non-crystalline silicon titanium scandium lanthanum oxide (Si0.85Ti0.06Sc0.04La0.05O1.955) by ML-r2SCAN (remark: a learned potential made the glass) => estimated gap with tail states 3.8 eV
SrSi4HgC6 (space group Immm), temperature: 300 by ML-r²SCAN+rVV10 => isotopically pure average lattice thermal conductivity at 300 K (r2SCAN, BTE) 26 W m-1 K-1
non-crystalline tantalum silicon germanium oxide (Si/(Ta+Si+Ge) = 0.21, Ge/(Ta+Si+Ge) = 0.11) by ML-r2SCAN (remark: a learned potential made the glass) => static k value 13
orthorhombic perovskite-structured LaInO3(001) covered by Ni(001) by ML-r²SCAN+rVV10 with HSE06 band edges => Schottky barrier Φn 1.5 eV